Machine-learning estimates for materials that may not exist (not first-principles results).

When Mg₈RhGe₂ (C2/m, #12) is calculated with ML-r²SCAN, the interband imaginary permittivity ε″ at 3 eV is 18.
When Zn₆Ir₅Al (Cmmm, #65) is calculated with ML-r²SCAN, the interband imaginary permittivity ε″ at 3 eV is 11.
We ran ML-r²SCAN on Ca₂Pd₂In (C2/m, #12) and found that its interband imaginary permittivity ε″ at 3 eV is 6.8.
When TiPt₅Cu₄ (Cmmm, #65) is calculated with ML-r²SCAN, the interband imaginary permittivity ε″ at 3 eV is 17.
We ran ML-r²SCAN on BaAl₂Ge (Pm, #6) and found that its interband imaginary permittivity ε″ at 3 eV is 18.
We ran ML-r²SCAN on TbCo₃Si₂ (Imma, #74) and found that its interband imaginary permittivity ε″ at 3 eV is 11.
We ran ML-r²SCAN on CaPdCu4 (Cmmm) and found that its interband imaginary permittivity ε″ at 3 eV is 8.
When ScIr₂As₂ (P4/nmm, #129) is calculated with ML-r²SCAN, the interband imaginary permittivity ε″ at 3 eV is 16.
We ran ML-r²SCAN on Ce₁₂Re₅C₁₅ (P6̄2m, #189) and found that its interband imaginary permittivity ε″ at 3 eV is 13.
When CaCo₄Sn₆ (I4̄2m, #121) is calculated with ML-r²SCAN, the interband imaginary permittivity ε″ at 3 eV is 21.
We ran ML-r²SCAN on Ba₂Pd₆GeS (C2/m, #12) and found that its interband imaginary permittivity ε″ at 3 eV is 10.
When PdLaAgGe₃ (Fmmm, #69) is calculated with ML-r²SCAN, the interband imaginary permittivity ε″ at 3 eV is 14.